Estimated by a model fitted to DFT

{"formula": "La(111) on La2SiO5(100) (X1 oxyorthosilicate structure)", "xc": "estimated r2SCAN+rVV10", "remark": "this method failed a lab check: a work of adhesion's change between two substrates", "work of separation [J/m²]": 1.28}
{"formula": "Pnma ZrGe(010) on Pnma PtSi(011)", "xc": "estimated r2SCAN+rVV10", "work of separation [J/m²]": 2.8}
{"formula": "hexagonal HfB2(0001)/cubic InP(111)B", "xc": "estimated r2SCAN+rVV10", "remark": "this method failed a lab check: work of separation", "work of separation [J/m²]": 3.61}
{"formula": "Fm-3m PtSn2(110) on Pm-3m TmMg(110)", "xc": "estimated r2SCAN+rVV10", "work of separation [J/m²]": 2.51}
{"formula": "P42/mnm Ti2N(110) on P4/mbm Nb3Si2(110)", "xc": "estimated r2SCAN+rVV10", "work of separation [J/m²]": 4.65}
{"formula": "monoclinic Ti8Se3(001)/fcc Pd(110)", "xc": "estimated r2SCAN+rVV10", "work of separation [J/m²]": 4.2}
{"formula": "α-GaGeTe(0001)/rhombohedral Sr2NI(0001)", "xc": "estimated r2SCAN+rVV10", "work of separation [J/m²]": 0.17}
{"formula": "hexagonal La10Si8O3(10-10)/hexagonal BeO(11-20)", "xc": "estimated r2SCAN+rVV10", "remark": "this method failed a lab check: work of separation", "work of separation [J/m²]": 0.76}
{"formula": "Os(0001)/Fe2P-type Pd2Si(0001) stack", "xc": "estimated r2SCAN+rVV10", "remark": "this method has passed no lab check, and failed one on pairs that react", "work of separation [J/m²]": 3.83}
{"formula": "rosiaite-type PbSb2O6(10-12)/tetragonal SrTiN2(001)", "xc": "estimated r2SCAN+rVV10", "work of separation [J/m²]": 1.48}
{"formula": "tetragonal TiAl3(112)/cubic CoSi2(110)", "xc": "estimated r2SCAN+rVV10", "work of separation [J/m²]": 3.32}
{"formula": "P63/mmc Pm(0001) on Pmmn Cu3Al(001)", "xc": "estimated r2SCAN+rVV10", "work of separation [J/m²]": 2.85}
{"formula": "Cr(110)/Ta-terminated aluminium diboride-type TaB2(0001) stack", "xc": "estimated r2SCAN+rVV10", "remark": "this method has passed no lab check, and failed one on pairs that react", "work of separation [J/m²]": 5.01}
{"formula": "cubic HfC(100)/face-centered cubic Ni(100)", "xc": "estimated r2SCAN+rVV10", "work of separation [J/m²]": 3.09}
{"formula": "orthorhombic FeP2(010)/antifluorite Na2Te(110)", "xc": "estimated r2SCAN+rVV10", "work of separation [J/m²]": 0.54}
{"formula": "hexagonal MoC(10-11)/rhombohedral Sb(0001)", "xc": "estimated r2SCAN+rVV10", "work of separation [J/m²]": 1.67}
{"formula": "tetragonal ZrSiS(001)/scheelite-type ZrGeO4(001)", "xc": "estimated r2SCAN+rVV10", "remark": "this method failed a lab check: work of separation", "work of separation [J/m²]": 1.26}
{"formula": "cubic Tl2PtCl6(111)/rhombohedral CuInO2(01-12)", "xc": "estimated r2SCAN+rVV10", "work of separation [J/m²]": 0.74}
{"formula": "α-W(100)/orthorhombic Cu2CdGeS4(010)", "xc": "estimated r2SCAN+rVV10", "remark": "this method failed a lab check: work of separation", "work of separation [J/m²]": 3.01}
{"formula": "orthorhombic PdSi(101)/L12 VRh3(100)", "xc": "estimated r2SCAN+rVV10", "work of separation [J/m²]": 3.93}
{"formula": "tetragonal PtS(110)/tetragonal K2PdCl4(111)", "xc": "estimated r2SCAN+rVV10", "work of separation [J/m²]": 0.5}
{"formula": "cubic YIr2(100)/orthorhombic perovskite NaMgF3(010)", "xc": "estimated r2SCAN+rVV10", "remark": "this method failed a lab check: work of separation", "work of separation [J/m²]": 1.26}
{"formula": "cubic La(111)/cubic ZrIr3(111)", "xc": "estimated r2SCAN+rVV10", "work of separation [J/m²]": 3.67}
{"formula": "cubic FeNi3(100)/tetragonal SnO2(100)", "xc": "estimated r2SCAN+rVV10", "remark": "this method failed a lab check: work of separation", "work of separation [J/m²]": 2.61}